Predictions of a model fitted to DFT for known or invented materials (not simulated directly)

We ran ML-HSE06 hybrid DFT on monoclinic Ta2O9Se2 (space group P21/c) and found that its electronic part of the relative permittivity (ε_el) is 3.89. We ran ML-r2SCAN and r2SCAN+rVV10 on rhombohedral Pb2TeSe (space group R-3m) and found that its electronic part of the relative permittivity (ε_el) is 21.1. When GeW2O6 (space group C2/m) is calculated with ML-HSE06 hybrid DFT, the electronic part of the relative permittivity (ε_el) is 6.99. We ran ML-r2SCAN and r2SCAN+rVV10 on orthorhombic Cd2BeS3 (space group Cmc21) and found that its electronic part of the relative permittivity (ε_el) is 5.39. When HoTlAs2O8 (space group P-1) is calculated with ML-HSE06 hybrid DFT, the electronic part of the relative permittivity (ε_el) is 3.66. When trigonal Mg5Sb4O15 (space group P3) is calculated with ML-r2SCAN meta-GGA, the ε_∞ (r2SCAN) is 3.60. We ran ML-HSE06 hybrid DFT on LiAl3Cd6Ag2Te12 (space group P-1) and found that its electronic part of the relative permittivity (ε_el) is 6.85. When tetragonal PtCs4Te (space group P4/mmm) is calculated with ML-r2SCAN meta-GGA, the electronic part of the relative permittivity (ε_el) is 4.10. We ran ML-r2SCAN meta-GGA on orthorhombic Zr3Ca3Rb2B6O20 (space group Ama2) and found that its ε_∞ (r2SCAN) is 2.99. When Ba6SeS5 (space group C2/m) is calculated with ML-r2SCAN and r2SCAN+rVV10, the electronic part of the relative permittivity (ε_el) is 4.49. We ran ML-r2SCAN and r2SCAN+rVV10 on orthorhombic InScBa2S5 (space group Cmc21) and found that its electronic part of the relative permittivity (ε_el) is 5.55. When monoclinic BiGa2AlB4O12 (space group C2) is calculated with ML-r2SCAN meta-GGA, the electronic part of the relative permittivity (ε_el) is 3.66. We ran ML-r2SCAN and r2SCAN+rVV10 on SbSnBS4 (space group P21) and found that its electronic part of the relative permittivity (ε_el) is 7.38. When orthorhombic VBeS3 (space group Cmc21) is calculated with ML-HSE06 hybrid DFT, the electronic part of the relative permittivity (ε_el) is 8.7. We ran ML-HSE06 hybrid DFT on monoclinic Ag3CdZn2P6O21 (space group Pm) and found that its electronic part of the relative permittivity (ε_el) is 3.68. We ran ML-r2SCAN meta-GGA on tetragonal TlHg5K9Te5 (space group I-4) and found that its ε_∞ (r2SCAN) is 6.49. When CdBeS2 (space group Cm) is calculated with ML-r2SCAN meta-GGA, the electronic part of the relative permittivity (ε_el) is 5.31. We ran ML-r2SCAN meta-GGA on monoclinic BaP7 (space group P21/c) and found that its electronic part of the relative permittivity (ε_el) is 9.1. When tetragonal AlZnPSe4 (space group I-4) is calculated with ML-r2SCAN and r2SCAN+rVV10, the electronic part of the relative permittivity (ε_el) is 6.71. We ran ML-PBEsol+U on orthorhombic BiVBa2O8 (space group Pnma) and found that its electronic part of the relative permittivity (ε_el) is 4.11. When GePd(IO3)4 (space group P1) is calculated with ML-r2SCAN meta-GGA, the electronic part of the relative permittivity (ε_el) is 4.33. We ran ML-r2SCAN meta-GGA on tetragonal Ga32Sb16P15N (space group I-4) and found that its ε_∞ (r2SCAN) is 12.8. We ran ML-r2SCAN meta-GGA on orthorhombic AlScSe3 (space group Pnma) and found that its ε_∞ (r2SCAN) is 6.02. When orthorhombic Cu4AlBe2TaTe8 (space group Pmn21) is calculated with ML-r2SCAN meta-GGA, the ε_∞ (r2SCAN) is 9.7. We ran ML-r2SCAN meta-GGA on monoclinic GeSe2O6 (space group P21/c) and found that its electronic part of the relative permittivity (ε_el) is 3.36. We ran ML-r2SCAN+U and HSE06 on monoclinic NiCaSi2O6 (space group C2/c) and found that its electronic part of the relative permittivity (ε_el) is 3.04. We ran ML-r2SCAN meta-GGA on triclinic KLi6B2O6F (space group P-1) and found that its ε_∞ (r2SCAN) is 2.35. We ran ML-HSE06 hybrid DFT on triclinic SbBSeS3 (space group P1) and found that its electronic part of the relative permittivity (ε_el) is 6.70. We ran ML-HSE06 hybrid DFT on trigonal WGeO5 (space group P3c1) and found that its electronic part of the relative permittivity (ε_el) is 4.04. When trigonal AuBe35O36 (space group P3m1) is calculated with ML-r2SCAN meta-GGA, the electronic part of the relative permittivity (ε_el) is 3.46. We ran ML-HSE06 hybrid DFT on PdF2 (space group P42/mnm) and found that its electronic part of the relative permittivity (ε_el) is 3.27. We ran ML-r2SCAN meta-GGA on monoclinic SrCaO4 (space group C2) and found that its electronic part of the relative permittivity (ε_el) is 3.12.